A fitted model's guesses for known or invented materials (not first-principles results):

When CuPd (110)/monoclinic tungsten trioxide-type WO3 (−101) is calculated with ML-r2SCAN+rVV10 with HSE06 band edges, the electron barrier is 0.1 eV. We ran ML-r2SCAN+rVV10 with HSE06 band edges on RuAl(110) on MgF2(110) (rutile structure) and found that its electron barrier is 2.9 eV. When CuPd(110) on Mg2SiO4(100) (olivine structure) is calculated with ML-r2SCAN+rVV10 with HSE06 band edges, the electron barrier is 3.8 eV. We ran ML-r2SCAN+rVV10 with HSE06 band edges on CuPd(110) on CaTiO3(001) (orthorhombic perovskite structure) and found that its electron barrier is 0.6 eV. When Ag (001)/zircon-type ScPO4 (100) is calculated with ML-r2SCAN+rVV10 with HSE06 band edges, the electron barrier is 1.8 eV. When Na (110)/zircon-type ZrSiO4 (101) is calculated with ML-r2SCAN+rVV10 with HSE06 band edges, the electron barrier is 1.6 eV. When Ce(111) on AlN(11−20) (wurtzite structure) is calculated with ML-r2SCAN+rVV10 with HSE06 band edges, the electron barrier is 2.4 eV. We ran ML-r2SCAN+rVV10 with HSE06 band edges on Ti (0001)/zircon-type YVO4 (100) and found that its electron barrier is 0.4 eV. When Ag(111) on Ga2O3(100) (β-gallia structure) is calculated with ML-r2SCAN+rVV10 with HSE06 band edges, the electron barrier is 0.5 eV. We ran ML-r2SCAN+rVV10 with HSE06 band edges on Pt3Sn (111)/β-YF3-type YF3 (010) and found that its electron barrier is 4.4 eV. We ran ML-r2SCAN+rVV10 with HSE06 band edges on Ce(001) on WO3(−101) (monoclinic tungsten trioxide structure) and found that its electron barrier is -0.1 eV. We ran ML-r2SCAN+rVV10 with HSE06 band edges on Pt (001)/BaO-ended cubic perovskite-type BaTiO3 (001) and found that its electron barrier is 1.9 eV. When Mo (110)/B-type pentoxide-type Ta2O5 (111) is calculated with ML-r2SCAN+rVV10 with HSE06 band edges, the electron barrier is 0.8 eV. We ran ML-r2SCAN+rVV10 with HSE06 band edges on Au(001) on Sc2O3(110) (bixbyite structure) and found that its electron barrier is 3.1 eV. When Pt (111)/GeO2 (101) (rutile type) is calculated with ML-r2SCAN+rVV10 with HSE06 band edges, the electron barrier is 1.1 eV. When Zn(0001) on ScN(001) (rock salt structure) is calculated with ML-r2SCAN+rVV10 with HSE06 band edges, the electron barrier is -0.2 eV. When Mo (110)/rutile-type SnO2 (101) is calculated with ML-r2SCAN+rVV10 with HSE06 band edges, the electron barrier is -0.3 eV. When Ir(111) on MgGa2O4(001) (spinel structure) is calculated with ML-r2SCAN+rVV10 with HSE06 band edges, the electron barrier is 2.1 eV. When Co(0001) on CaWO4(112) (scheelite structure) is calculated with ML-r2SCAN+rVV10 with HSE06 band edges, the electron barrier is 1.4 eV. When Pt (001)/γ-LiAlO2-type LiAlO2 (100) is calculated with ML-r2SCAN+rVV10 with HSE06 band edges, the electron barrier is 3.1 eV. We ran ML-r2SCAN+rVV10 with HSE06 band edges on Pb (001)/TiO2-ended cubic perovskite-type BaTiO3 (001) and found that its electron barrier is 0.0 eV. We ran ML-r2SCAN+rVV10 with HSE06 band edges on CuAu (101)/M′-fergusonite-type YTaO4 (−111) and found that its electron barrier is 2.0 eV. We ran ML-r2SCAN+rVV10 with HSE06 band edges on Cd (0001)/β-YF3-type YF3 (001) and found that its electron barrier is 4.0 eV. We ran ML-r2SCAN+rVV10 with HSE06 band edges on Ru(0001) on Ta2O5(100) (B-type pentoxide structure) and found that its electron barrier is 1.2 eV. We ran ML-r2SCAN+rVV10 with HSE06 band edges on Pb (001)/bixbyite-type Y2O3 (110) and found that its electron barrier is 2.4 eV. We ran ML-r2SCAN+rVV10 with HSE06 band edges on CuZn (110)/rock salt-type BaO (110) and found that its electron barrier is 0.8 eV. We ran ML-r2SCAN+rVV10 with HSE06 band edges on NiAl (110)/TiO2 (110) (brookite type) and found that its electron barrier is 0.3 eV. When Cu (111)/lithium niobate-type LiTaO3 (11−20) is calculated with ML-r2SCAN+rVV10 with HSE06 band edges, the electron barrier is 1.3 eV. When Al3Sc (111)/ZrO2 (−111) (baddeleyite type) is calculated with ML-r2SCAN+rVV10 with HSE06 band edges, the electron barrier is 1.2 eV. We ran ML-r2SCAN+rVV10 with HSE06 band edges on Au (111)/rutile-type SnO2 (101) and found that its electron barrier is 0.1 eV. When TiN(001) on LiGaO2(100) (β-NaFeO2 structure) is calculated with ML-r2SCAN+rVV10 with HSE06 band edges, the electron barrier is 1.1 eV. When Nb(110) on CaMoO4(001) (scheelite structure) is calculated with ML-r2SCAN+rVV10 with HSE06 band edges, the electron barrier is 0.6 eV.